The ML-estimated melting point T_m of PSe3Si at room temperature is 632 K. The ML-estimated melting point T_m of BiHf at room temperature is 1679 K.